ML-r2SCAN predicts that hexagonal Al₃Ir₃OsSc₂Y₄ (space group P6₃/mmc, hexagonal) has a transverse sound speed of 2.2 km/s.

ML-r2SCAN+rVV10 predicts that tetragonal CdF₂Na₂O (space group P4/nmm, tetragonal) has a transverse sound speed of 2.7 km/s.

ML-r2SCAN gives TaNb5Ru2 (space group I4/mmm) a transverse sound speed of 2.9 km/s.

ML-r2SCAN predicts that hexagonal CuSiTi (space group P6₃/mmc, hexagonal) has a transverse sound speed of 4.0 km/s.

ML-r2SCAN gives tetragonal Ca₄GeIn₃ (space group P4/mmm, tetragonal) a transverse sound speed of 2.3 km/s.

ML-r2SCAN predicts that Zr3Ta8FeAt (space group P-31m) has a transverse sound speed of 1.9 km/s.

ML-r2SCAN predicts that orthorhombic Al₅Cu₃Y₂ (space group Ibam, orthorhombic) has a transverse sound speed of 3.4 km/s.

ML-r2SCAN+rVV10 gives tetragonal As₂Bi₄S₃ (space group P4/mmm, tetragonal) a transverse sound speed of 1.9 km/s.

ML-r2SCAN predicts that Sr2Ni5Zn4 (space group I4mm) has a transverse sound speed of 2.3 km/s.

ML-r2SCAN predicts that cubic CNi₂Ti₄ (space group Fd3̄m, cubic) has a transverse sound speed of 3.9 km/s.

ML-r2SCAN+rVV10 gives orthorhombic AgF₉Xe (space group Cccm, orthorhombic) a transverse sound speed of 1.4 km/s.

ML-r2SCAN predicts that tetragonal FMg₅Si₃ (space group I4/mcm, tetragonal) has a transverse sound speed of 3.8 km/s.

ML-r2SCAN predicts that rhombohedral Au₄BiGeLa₂ (space group R3m, rhombohedral) has a transverse sound speed of 1.3 km/s.

ML-r2SCAN predicts that NbAlIr2 (space group Cmcm) has a transverse sound speed of 2.8 km/s.

ML-r2SCAN gives rhombohedral Au₆GeSr (space group R3̄m, rhombohedral) a transverse sound speed of 0.96 km/s.

ML-r2SCAN predicts that tetragonal Ge₂Pd₇Zr (space group I4/mmm, tetragonal) has a transverse sound speed of 2.4 km/s.